Approximate values from a learned model for materials that may not exist (not calculations).

With ML-r2SCAN, we obtain for tetragonal CaNiIrGa₂ (space group P4/nmm) a stiffness matrix element C11 of 157 GPa. With ML-r2SCAN, we obtain for Hf2TiAl4Cu2Ru4 (space group P4/mmm) a stiffness matrix element C11 of 338 GPa. With ML-r2SCAN, we obtain for tetragonal CaCrTcP₂ (space group I4̄m2) a stiffness matrix element C11 of 190 GPa. With ML-r2SCAN, we obtain for Mo3Ni2Au (space group P4/mmm) a stiffness matrix element C11 of 406 GPa. Calculations on orthorhombic Ni₆Te₉Pd₂Pt (space group Immm) with ML-r²SCAN+rVV10 yield a stiffness matrix element C11 of 128 GPa. With ML-r²SCAN+rVV10 and r²SCAN, we obtain for monoclinic potassium tribromide (space group C2) a stiffness matrix element C11 of 18 GPa. Calculations on orthorhombic CdMg₄Te₄S (space group Imm2) with ML-r²SCAN+rVV10 and r²SCAN yield a stiffness matrix element C11 of 70 GPa. With ML-r²SCAN+U, we obtain for Sr4RhTaO8 (space group Cmmm) a stiffness matrix element C11 of 261 GPa.